ML-r²SCAN+rVV10 gives Fm-3m Al(100) on Fm-3m Li3Sb(100) (remark: this method failed a lab check) a W<sub>sep</sub> of 0.99 J/m^2.
ML-r²SCAN+rVV10 gives a calcium chloride (010)/magnesium fluoride (100) junction (remark: this method failed a lab check) a W<sub>sep</sub> of 0.70 J/m^2.
ML-r²SCAN+rVV10 gives I-42d CuGaS2(110) on R3m GeTe(11-20) (remark: this method failed a lab check) a W<sub>sep</sub> of 0.44 J/m^2.
ML-r²SCAN+rVV10 gives a strontium (10-11)/scandium(III) sulfide (001) junction, fit 2 (remark: this method failed a lab check) a W<sub>sep</sub> of 1.46 J/m^2.
ML-r²SCAN+rVV10 gives a Co<sub>2</sub>MnGa (100)/manganese antimonide (10-10) junction, fit 2 (remark: this method failed a lab check) a W<sub>sep</sub> of 2.64 J/m^2.
ML-r²SCAN+rVV10 gives a tungsten disulfide (0001)/SrIn<sub>2</sub>P<sub>2</sub> (0001) junction (remark: this method failed a lab check) a W<sub>sep</sub> of 0.57 J/m^2.
ML-r²SCAN+rVV10 gives P63/mmc WSe2(0001) on Fm-3m Pt(111) (remark: this method failed a lab check) a W<sub>sep</sub> of 1.15 J/m^2.
ML-r²SCAN+rVV10 gives I4/mcm Zr2Ni(110) on Ia-3 Sc2O3(100) (remark: this method failed a lab check) a W<sub>sep</sub> of 2.48 J/m^2.
ML-r²SCAN+rVV10 predicts that an InGaP<sub>2</sub> (112) [zincblende (110)]/platinum (111) junction, fit 2 (remark: this method failed a lab check) has a W<sub>sep</sub> of 2.85 J/m^2.
ML-r²SCAN+rVV10 gives a thorium monotelluride (110)/hafnium triselenide (001) junction (remark: this method failed a lab check) a W<sub>sep</sub> of 1.75 J/m^2.
ML-r²SCAN+rVV10 gives F-43m InP(110) on P42/mnm MgSb2O6(100) (remark: this method failed a lab check) a W<sub>sep</sub> of 1.28 J/m^2.
ML-r²SCAN+rVV10 gives Fm-3m CdO(100) on R-3m RbSmO2(10-14) (remark: this method failed a lab check) a W<sub>sep</sub> of 0.84 J/m^2.
ML-r²SCAN+rVV10 predicts that Pa-3 PdSb2(100) on I41md TaP(101) (remark: this method failed a lab check) has a W<sub>sep</sub> of 1.89 J/m^2.
ML-r²SCAN+rVV10 gives an aluminum phosphide (110)/magnesium gallate (110) (Fd-3m) junction (remark: this method failed a lab check) a W<sub>sep</sub> of 1.91 J/m^2.
ML-r²SCAN+rVV10 predicts that I41/a ZrGeO4(001) on P63/mmc V2GaC(0001) (remark: this method failed a lab check) has a W<sub>sep</sub> of 3.34 J/m^2.
ML-r²SCAN+rVV10 gives a chromium dioxide (100)/scandium dodecaboride (110) junction (remark: this method failed a lab check) a W<sub>sep</sub> of 3.60 J/m^2.
ML-r²SCAN+rVV10 predicts that a PbTi<sub>3</sub>O<sub>7</sub> (001)/lanthanum hexaboride (111) junction, fit 2 (remark: this method failed a lab check) has a W<sub>sep</sub> of 1.26 J/m^2.
ML-r²SCAN+rVV10 predicts that P-4m2 InGaAs2(001) [zincblende (100)] on P63mc GaN(10-10), fit 2 (remark: this method failed a lab check) has a W<sub>sep</sub> of 1.43 J/m^2.
ML-r²SCAN+rVV10 gives a lanthanum monotelluride (100)/bismuth (01-12) junction (remark: this method failed a lab check) a W<sub>sep</sub> of 0.92 J/m^2.
ML-r²SCAN+rVV10 predicts that a dysprosium (0001)/lithium phosphate (100) junction (remark: this method failed a lab check) has a W<sub>sep</sub> of 0.80 J/m^2.
ML-r²SCAN+rVV10 gives a cadmium metaarsenate (10-10)/Ba<sub>2</sub>HfS<sub>4</sub> (001) junction (remark: this method failed a lab check) a W<sub>sep</sub> of 1.03 J/m^2.
ML-r²SCAN+rVV10 predicts that a potassium triselenide (010)/zinc phosphide (100) junction, fit 2 (remark: this method failed a lab check) has a W<sub>sep</sub> of 0.66 J/m^2.
ML-r²SCAN+rVV10 predicts that an aluminum diboride (0001)/vanadium aluminum carbide (0001) junction (remark: this method failed a lab check) has a W<sub>sep</sub> of 5.92 J/m^2.
ML-r²SCAN+rVV10 predicts that a silica (100) (P4<sub>1</sub>2<sub>1</sub>2)/lanthanum phosphide (100) junction (remark: this method failed a lab check) has a W<sub>sep</sub> of 2.09 J/m^2.
ML-r²SCAN+rVV10 predicts that a beryllium oxide (10-10)/Bi<sub>2</sub>Te<sub>2</sub>Se (0001) junction (remark: this method failed a lab check) has a W<sub>sep</sub> of 0.30 J/m^2.
ML-r²SCAN+rVV10 gives an iridium (110)/beryllium telluride (110) junction (remark: this method failed a lab check) a W<sub>sep</sub> of 2.71 J/m^2.
ML-r²SCAN+rVV10 gives R-3m NaHoS2(10-14) on F-43m GaAs(110), fit 3 (remark: this method failed a lab check) a W<sub>sep</sub> of 0.53 J/m^2.
ML-r²SCAN+rVV10 predicts that a tantalum arsenide (001)/Si<sub>2</sub>CN<sub>4</sub> (100) junction (remark: this method failed a lab check) has a W<sub>sep</sub> of 2.77 J/m^2.
ML-r²SCAN+rVV10 predicts that P42/mnm MoO2(100) on P4/nmm LaCuOS(001), fit 3 (remark: this method failed a lab check) has a W<sub>sep</sub> of 0.92 J/m^2.
ML-r²SCAN+rVV10 predicts that a dysprosium dihydride (111)/hexagonal silicon nitride (0001) junction (remark: this method failed a lab check) has a W<sub>sep</sub> of 2.79 J/m^2.
ML-r²SCAN+rVV10 predicts that a silver (111)/lithium niobite (0001) junction (remark: this method failed a lab check) has a W<sub>sep</sub> of 0.81 J/m^2.
ML-r²SCAN+rVV10 gives P63/mmc Nb4AlC3(0001) on Fm-3m Ir(110), fit 3 (remark: this method failed a lab check) a W<sub>sep</sub> of 5.89 J/m^2.